Estimates, from a fitted model

For each compound: ML-estimated high-frequency dielectric constant; ML-estimated band gap [electronvolts]; ML-estimated Debye temperature [kelvin]; ML-estimated linear thermal expansion coefficient [10⁻⁶/K]; ML-estimated enthalpy of formation [eV per atom]
NaGdScTaO6 = 4.2 4.65 455 9.4 -3.39
V4Au3S9 = 15 0.55 261 14.4 -0.73
TiTe0.02S1.98 = 15 0.65 327 16.9 -1.43
Al0.1Y0.9VO4 = 3.9 3.64 482 4.8 -3.15
Cd7Pt2Se2O7 = 7.4 1.20 245 12.5 -1.04
Tb3Fe0.1Ga1.552In0.048S7 = 6.1 2.02 285 10.6 -1.82
MnAs4S7 = 8 1.83 218 17.9 -0.32
KNa3O2 = 2.7 3.46 430 28.6 -1.40
MgNaYb3H12 = 5.1 1.77 382 21.1 -0.47
Ba2CuSe3 = 6.5 1.41 206 16.3 -1.64
cesium zinc trifluoride = 2.2 7.74 272 20.6 -2.86
C2Se = 4.3 2.71 174 25.7 0.52
Li2Ga2IrS6 = 5.6 2.26 292 12.7 -0.96
HTaO3 (Pm-3m) = 5.0 3.91 495 5.1 -2.42
Ge3PBr9 = 4.0 3.21 127 29.5 -0.66
Ho2MgNiMoO8 = 4.4 2.23 444 9.7 -2.85
Ag3P0.93Sb0.07S3 = 6.7 2.32 149 16.7 -0.22
yttrium(III) selenide = 6.4 2.22 246 10.0 -2.14
Al0.64In0.117Tl0.013B0.23N = 4.5 4.38 780 4.6 -1.24
Ba2Zr0.95Ti0.05O4 = 4.2 4.31 406 10.6 -3.48
Ge3Sb2S6 = 10 1.66 228 14.8 -0.35
NaCdSb = 13 0.50 179 29.5 -0.38
GdCo3B3F18 = 2.0 4.97 336 16.4 -2.95
NbSCl2 = 6.6 1.34 221 21.4 -1.37
Mg2NiO3 = 3.5 4.37 789 11.3 -2.48
BaSm2FeO5 = 4.5 1.84 359 11.0 -3.11
RbBaF3 = 2.0 9.91 245 22.9 -3.64
Mn0.06B0.94Br3 = 3.4 3.86 114 30.7 -0.65
BaCl1.92Br0.08 = 3.0 7.65 213 29.6 -2.97
SrLa2ScRhO7 = 4.8 2.28 429 10.5 -3.19
MgCd3Ag4Ge2Se10 = 6.8 1.57 183 6.3 -0.48
Eu6Al2FeSe13 = 8 1.18 205 12.9 -1.62